monolayer SnSe on Ta(111) was studied in ML-r2SCAN+rVV10, where its unrelaxed work of separation equals 4.92 J/m².
Within ML-r2SCAN on a learned potential's paths, Pd hopping between interstitial positions in V₃Pd (Pm3̄n) (path: the easiest) is found to have a migration barrier of 0.48 eV.
In0.8125Al0.1875As/In0.4375Al0.4375Ga0.125As on InAs(001) was studied in ML-HSE06 + SOC (remark: this method failed a lab check), where its electron barrier from the first layer into the second equals 0.30 eV.
LaYGa₂O₆ (I4₁) was studied in ML-DFT (r2SCAN), where its electron effective mass equals 0.43 m_e.
Au and Mg on each other's sites in BaMg4Au (Pmma) (charge: 0) was studied in ML-DFT (r2SCAN), where its energy to exchange two nearby atoms equals 0.71 eV.
Within ML-r2SCAN+rVV10, a neutral vacant Tc site (Va_Tc) in NbMoTcS₆ (P4₂nm) (Tc-rich chemical potentials) is found to have a formation energy of 4.50 eV.
A dilute Pd solute in Mg (Im-3m) was studied in ML-DFT (r2SCAN), where its heat of solution from its element equals -1.33 eV.
BeSO4 (P42/mmc) (temperature: 300) was studied in ML-DFT (r2SCAN), where its mean lattice thermal conductivity with one isotope of each element at 300 K by the Boltzmann equation in r2SCAN equals 18.7 W/(m K).
Within ML-DFT (r2SCAN), KBaTiNbO₆ (R3m) is found to have an electron effective mass of 0.97 m_e.
Within an ML model of the study of adsorption in HSE06+D4 (starting from r2SCAN's structures), a (112̄0)-oriented Cu₃Nb surface (P6₃/mmc) is found to have an adsorption energy of H by HSE06+D4 of -0.86 eV.
LuScSe₂ (R3m) was studied in ML-r2SCANh, where its formation energy equals -1.89 eV/atom.
CuAg₂Sn₂Hg₂PdO₈ (P6₃mc) was studied in ML-r2SCANh, where its predicted band gap equals 0.17 eV.
amorphous Ga-Sn-Nb-O (cation ratio Ga:Sn:Nb = 62:26:12) was studied in ML-r2SCAN+rVV10 (remark: a learned potential made the glass), where its Young's modulus equals 118 GPa.
Within ML-r2SCAN+rVV10 with HSE06 band edges, RuAl(110) on Zr-ended SrZrO3(010) (orthorhombic perovskite structure) is found to have an electron barrier of 2.04 eV.
Within ML-hybrid DFT (HSE06), Ba incorporated on the K sublattice (Ba_K) in KHfS₂F (P2₁/m) (remark: further charges may be stable) is found to have a transition level above valence band (+1/0) of 2.69 eV.
Nb incorporated on the Mo sublattice (Nb_Mo) in CdMoF₆ (P1) was studied in ML-hybrid DFT (HSE06) (remark: further charges may be stable), where its transition level above valence band (0/-1) equals 2.54 eV.
Within ML-DFT (r2SCAN), a (0001)-oriented SnSb surface (R3̄m) is found to have a work function of 4.49 eV.
a (100)-oriented LaRh₂Sn₂ surface (P4/nmm) was studied in ML-DFT (r2SCAN), where its work function equals 3.98 eV.
a TiSe₂ contact to single-layer PtS₂ was studied in ML-r2SCAN+rVV10, where its unrelaxed work of separation equals 0.29 J/m².
Within ML-r2SCAN+rVV10, fluorite-type BaF₂(110) covered by Al(111) (remark: this method failed a lab check) is found to have a work of separation of 0.45 J/m².
Within ML-r2SCAN+rVV10, Na2K2ZrPo4 (P212121) is found to have a predicted band gap of 1.86 eV.
a solid solution of hydrogen in silver at a temperature of 550 K was studied in ML-DFT (r2SCAN), where its free energy of segregation to grain boundaries equals 0.00 eV.
Within ML-r2SCAN+rVV10, a neutral vacant Np site (Va_Np) in ordered Cs₁.₅K₀.₅NpSe₃ (C2/m) (Np-rich chemical potentials) is found to have a formation energy of 7.26 eV.
YOBi (F4̄3m) was studied in ML-r2SCAN+rVV10, where its plasma frequency equals 4.62 eV.